Task: estimate the ML-r²SCAN result for La<sub>8</sub>RhCu<sub>2</sub> in C2/m, no. 12.
Answer: reflectance at 633 nm 66 %